# Estimates from a network trained on simulations for materials that may not exist (not first-principles results)

Crystal  Space group  Theory  Bulk modulus B [GPa]
TlCs2Ge3Se6  Pnma, No. 62  ML-r2SCAN+rVV10  17.7
Nb3Mo2In2B5  Cmcm  ML-r2SCAN  184